ML-r2SCAN+U gives Cs2NaNd6Fe3O18 (P21/c) (remark: without LO-TO splitting) a highest phonon wavenumber at q = 0 (without LO–TO splitting) of 731 cm-1.
ML-r2SCAN meta-GGA gives MgZr₂TaN₄ (P2/m) an estimated VBM–CBM gap of 0.00 eV.
ML-r2SCAN+rVV10 predicts that the neutral selenium vacancy in Cs₂SeCl₄ (I4/mmm) (Se-rich) has a formation energy E_f of 1.26 eV.
ML-r2SCAN meta-GGA predicts that the Sr₂Ag₂ZrS₅ (0 1 0) surface (C2/m) (from the bulk band edges) has an IP of 4.61 eV.
ML-HSE06 hybrid DFT gives PdSe₄S₂Br₂ (P1̄) an estimated VBM–CBM gap of 1.86 eV.
ML-r2SCAN meta-GGA predicts that the crystalline CuMo/a-ZrO₂ interface (remark: a learned potential made the glass; this method failed a lab check) has an effective work function of 3.92 eV.
ML-r2SCAN+rVV10 gives Sr(001) on LiAlO2(100) (γ-LiAlO2 structure) (remark: this method failed a lab check) a W_sep of 0.45 J/m^2.
ML-r2SCAN meta-GGA gives the NiBi₂/SiGe(100) interface an interface energy per unit area of 0.36 J/m^2.
ML-r2SCAN+rVV10 predicts that Pnma SrNbO3(100) on Pnma SrZnO2(101) (remark: this method failed a lab check) has a W_sep of 1.46 J/m^2.
ML-r2SCAN meta-GGA predicts that the (1 0 0) surface plane of manganese(VII) oxide (Mn₂O₇) (P2₁/m) has a γ_surf of 0.05 J/m^2.
ML-r2SCAN meta-GGA gives the MgNi₄Co₄ (4 1 1) surface (I4/mmm) a γ_surf of 2.13 J/m^2.
ML-HSE06 hybrid DFT gives Tl₂Ga₂GeSiSe₈ (C2) a formation energy from the elements of -0.58 eV/atom.